* Sc4SiHg2GeO12 [I-4]: ML-DD-r2SCANH with spin-orbit coupling predicted E_gap 4.16 eV
* MgInPTe [Pmn21, #31]: ML-G0W0 with spin-orbit coupling predicted E_gap 2.14 eV
* In2P2S6 [Pc, #7]: ML-HSE06 hybrid DFT predicted E_gap 1.95 eV
* Al3SiTe3 [Pnnm, #58]: ML-HSE06 hybrid DFT predicted E_gap 1.39 eV
* Np2H4S [R-3m, #166]: ML-GW (G0W0@r2SCAN) predicted E_gap 1.30 eV
* Zr5Ti7O24 [Fmm2, #42]: ML-HSE06 hybrid DFT predicted E_gap 4.31 eV
* Rb2SiMgS4 [P2/m, #10]: ML-HSE06 hybrid DFT predicted E_gap 3.31 eV
* H14C6N5 [P-1]: ML-HSE06 hybrid DFT predicted E_gap 4.81 eV
* Ag2HgSnSe4 [I-4, #82]: ML-HSE06 hybrid DFT predicted E_gap 0.54 eV
* C4H7GaO8 [Ibam, #72]: ML-HSE06 hybrid DFT predicted E_gap 6.54 eV
* La2Hf3MnSb3Rh4 [C2/c]: ML-HSE06 hybrid DFT predicted E_gap 0.00 eV
* AsSiO4 [Pmmn, #59]: ML-HSE06 hybrid DFT predicted E_gap 6.00 eV
* CsGdSe2O8 [C2/c, #15]: ML-HSE06 hybrid DFT predicted E_gap 6.02 eV
* Hf16H15SrN2O4 [P-1, #2]: ML-HSE06 hybrid DFT predicted E_gap 0.00 eV
* BaPu(PO4)2 [C2/m, #12]: ML-HSE06 hybrid DFT predicted E_gap 3.18 eV
* ZnAs2 [I4122]: ML-HSE06+D3 predicted E_gap 1.04 eV
* ScAuSnTe3 [Cmcm, #63]: ML-HSE06 hybrid DFT predicted E_gap 0.31 eV
* Hf2Co3Si4As2Au4O18 [Pbam, #55]: ML-HSE06 hybrid DFT predicted E_gap 2.49 eV
* Ga3P6N13 [R3m, #160]: ML-HSE06 hybrid DFT predicted E_gap 4.52 eV
* YIn7Ga21BiTe31 [P-1, #2]: ML-GW (G0W0@r2SCAN) predicted E_gap 1.39 eV
* Ag2HgSiTe2S2 [C2, #5]: ML-HSE06 hybrid DFT predicted E_gap 1.23 eV
* Rb2Zn3S4 [Ibam, #72]: ML-HSE06 hybrid DFT predicted E_gap 3.86 eV
* CaSn3Te4 [Pm]: ML-HSE06 hybrid DFT predicted E_gap 0.56 eV
* CeCuPH [P-3m1]: ML-HSE06 hybrid DFT predicted E_gap 0.12 eV
* K2PbCeS4 [P2/m]: ML-HSE06 hybrid DFT predicted E_gap 1.35 eV
* HfMg3V2S9 [R-3, #148]: ML-HSE06+D3 predicted E_gap 1.22 eV
* TaPtTe3 [P3, #143]: ML-HSE06 hybrid DFT predicted E_gap 0.00 eV
* InAlS2 [P3m1, #156]: ML-HSE06 hybrid DFT predicted E_gap 1.60 eV
* SrPbMn(PO4)2 [P-1]: ML-HSE06 hybrid DFT predicted E_gap 4.91 eV
* InRuO4 [Pbcn, #60]: ML-HSE06 hybrid DFT predicted E_gap 2.02 eV
* LiAcW2O8 [P-1, #2]: ML-HSE06 hybrid DFT predicted E_gap 5.27 eV
* AgTiO3 [P-1, #2]: ML-HSE06 hybrid DFT predicted E_gap 1.52 eV